Learned estimates of DFT results for possibly hypothetical materials (not calculations):

CaSc2O4 in Cmcm by ML-HSE → electronic permittivity 3.90
ordered ZnTe$_{0.5}$S$_{0.5}$ in Cm, N incorporated on the S sublattice, at the chemical potential limit most favorable to the defect by ML-r2SCAN with HSE06 band edges (remark: further charges may be stable) → formation energy with Fermi level in mid gap 1.21 eV
Y$_{2}$Te$_{3}$O$_{12}$ in Pbcn, Mn incorporated on the Y sublattice by ML-HSE (remark: further charges may be stable) → transition level above valence band (0/-1) 2.41 eV
AlSb(110)/Co$_{2}$Al$_{9}$(001) by ML-r2SCAN+rVV10 (remark: this method failed a lab check) → work of separation 1.59 J/m²
KSnP$_{2}$ in P2$_{1}$/c by ML-r2SCAN+rVV10, without spin-orbit coupling, over all directions → mean electron mass 0.57 electron masses
Zr$_{3}$GeO$_{8}$(001)/Al(111) by ML-r2SCAN+rVV10 (remark: this method failed a lab check) → work of separation 1.84 J/m²
amorphous Ge51Ti28Nb21 oxide by ML-r2SCAN+rVV10 (remark: a learned potential made the glass) → density 3.87 g/cm³
CaZn2Ti8O19 in P1 by ML-r²SCAN → hole mass 8.3 m_e
As$_{2}$TeS$_{2}$ in Cc, (021) slab by ML-r2SCAN+rVV10 → ionization potential 5.45 eV
Ba$_{6}$Y$_{3}$AgSn$_{2}$Pt in Imm2 by ML-r²SCAN → bulk modulus 25.6 GPa
interface of β-Al$_{1.25}$In$_{0.5}$Ga$_{0.25}$O$_{3}$ with β-Al$_{0.5}$In$_{0.25}$Ga$_{1.25}$O$_{3}$, coherently strained to (−201)-oriented β-In$_{0.25}$Ga$_{1.75}$O$_{3}$ by an ML model of a dielectric-dependent hybrid with spin–orbit coupling (remark: this method failed a lab check) → electron barrier from the first layer into the second -0.40 eV
Ta$_{28}$Au$_{12}$Si$_{2}$C$_{21}$ in P-1, (001) slab by ML-r²SCAN → adsorption energy of H by r2SCAN -0.32 eV